Estimates for ideal, clean interfaces

Q: What does estimated r2SCAN+rVV10 give for Im-3m Nb(100) on I-42d SiO2(110) (remark: this method failed a lab check: work of separation)?
A: The interfacial work of separation is 2.2 J/m^2.